{"compound": "In0.3125Ga0.6875Sb/In0.25Al0.75As0.1875Sb0.8125 on InAs(001)", "method": "ML-HSE06 + spin-orbit coupling", "remark": "this method failed a lab check", "conduction band offset ΔEc (positive if lower in the first layer) [eV]": 0.54}
{"compound": "Si0.3125Ge0.6875/Ge on Si0.5625Ge0.4375(001)", "method": "ML-HSE06 + spin-orbit coupling", "remark": "this method failed a lab check", "conduction band offset ΔEc (positive if lower in the first layer) [eV]": 0.12}